## Pt(111)/molybdenum disilicide-structured WSi2(001) interface
ML-r²SCAN+rVV10 results
remark: this method failed a lab check
contact angle: 0 °

## Cu(111)/delafossite-structured PdCoO2(01−12) interface
ML-r²SCAN+rVV10 results
remark: this method failed a lab check
contact angle: 82 °

## CuPd(110)/anti-CdI2-structured Ta2C(01−11) interface
ML-r²SCAN+rVV10 results
remark: this method failed a lab check
contact angle: 21 °

## CoAl(110)/SiO2(101) (α-cristobalite type) interface
ML-r²SCAN+rVV10 results
remark: this method failed a lab check
contact angle: 153 °

## Y(0001)/rhombohedral oxyfluoride-structured YOF(0001) interface
ML-r²SCAN+rVV10 results
remark: this method failed a lab check
contact angle: 110 °

## Nb(110)/W-terminated tungsten carbide-structured WC(0001) interface
ML-r²SCAN+rVV10 results
remark: this method failed a lab check
contact angle: 5 °

## Cu(111)/Zr-terminated 211 MAX-structured Zr2SnC(0001) interface
ML-r²SCAN+rVV10 results
remark: this method failed a lab check
contact angle: 4 °

## Bi(0001)/B-type pentoxide-structured Ta2O5(111) interface
ML-r²SCAN+rVV10 results
remark: this method failed a lab check
contact angle: 88 °

## W(110)/YB-terminated aluminium diboride-structured YB2(11−21) interface
ML-r²SCAN+rVV10 results
remark: this method failed a lab check
contact angle: 91 °

## Cd(0001)/C40-structured NbSi2(11−21) interface
ML-r²SCAN+rVV10 results
remark: this method failed a lab check
contact angle: 1 °

## Cd(0001)/bixbyite-structured Sc2O3(110) interface
ML-r²SCAN+rVV10 results
remark: this method failed a lab check
contact angle: 59 °

## Ta(110)/Nb-terminated 211 MAX-structured Nb2AlC(0001) interface
ML-r²SCAN+rVV10 results
remark: this method failed a lab check
contact angle: 38 °

## Ga(010)/spinel-structured MgAl2O4(001) interface
ML-r²SCAN+rVV10 results
remark: this method failed a lab check
contact angle: 131 °

## Al3Sc(111)/fluorite-structured CoSi2(110) interface
ML-r²SCAN+rVV10 results
remark: this method failed a lab check
contact angle: 16 °

## Rh(111)/Re-terminated rhenium diboride-structured ReB2(0001) interface
ML-r²SCAN+rVV10 results
remark: this method failed a lab check
contact angle: 2 °

## Rh(001)/CrB-structured VB(111) interface
ML-r²SCAN+rVV10 results
remark: this method failed a lab check
contact angle: 34 °